Surrogate-model predictions

Au(110) [Fm-3m]/Ge2As2Te5(0001) [P-3m1] interface
functional: surrogate r2SCAN+rVV10
remark: this method failed a lab check: work of separation
work of separation (WoS): 1.09 J/m²

TiGe2(111) [Fddd]/TiB(101) [Pnma] interface
functional: surrogate r2SCAN+rVV10
work of separation (WoS): 3.68 J/m²

MoP(10-10) [P-6m2]/ZnS(110) [F-43m] interface
functional: surrogate r2SCAN+rVV10
remark: this method failed a lab check: work of separation
work of separation (WoS): 0.71 J/m²

Ta2N(11-2-1) [P-31m]/NdPt2(111) [Fd-3m] interface
functional: surrogate r2SCAN+rVV10
work of separation (WoS): 3.39 J/m²

Al(100) [Fm-3m]/Pd3Te2(010) [Cmcm] interface
functional: surrogate r2SCAN+rVV10
work of separation (WoS): 2.62 J/m²

ThN(111) [Fm-3m]/FePd(101) [P4/mmm] interface
functional: surrogate r2SCAN+rVV10
work of separation (WoS): 3.46 J/m²

Im-3m Fe(100) on Pnma PtGe(011)
functional: surrogate r2SCAN+rVV10
work of separation (WoS): 2.75 J/m²

CuInSe2(110) [I-42d]/Sb2Se3(100) [Pnma] interface
functional: surrogate r2SCAN+rVV10
work of separation (WoS): 0.32 J/m²

P-3m1 PtTe2(0001) on I41/a CaZnF4(001)
functional: surrogate r2SCAN+rVV10
remark: this method failed a lab check: work of separation
work of separation (WoS): 0.26 J/m²

Ni3N(0001) [P6322]/BaZnO2(0001) [P3121] interface
functional: surrogate r2SCAN+rVV10
remark: this method failed a lab check: work of separation
work of separation (WoS): 1.03 J/m²

MgAu(100) [Pm-3m]/YCu5(10-10) [P6/mmm] interface
functional: surrogate r2SCAN+rVV10
work of separation (WoS): 2.8 J/m²

YNi2(111) [Fd-3m]/GaSb(111)A [F-43m] interface
functional: surrogate r2SCAN+rVV10
remark: this method failed a lab check: work of separation
work of separation (WoS): 2.75 J/m²

HfSi2(010) [Cmcm]/CaHBr(001) [P4/nmm] interface
functional: surrogate r2SCAN+rVV10
remark: this method failed a lab check: work of separation
work of separation (WoS): 0.16 J/m²

BaO-terminated BaSnO3(001)–V(110) interface
functional: surrogate r2SCAN+rVV10
remark: this method failed a lab check: a work of adhesion's change between two substrates
interfacial cleavage energy: 1.48 J/m²

Y2Ge2O7(001) [P43212]/AuBr(001) [P42/ncm] interface
functional: surrogate r2SCAN+rVV10
work of separation (WoS): 0.28 J/m²

BaO2(001) [I4/mmm]/InS(100) [Pnnm] interface
functional: surrogate r2SCAN+rVV10
work of separation (WoS): 0.36 J/m²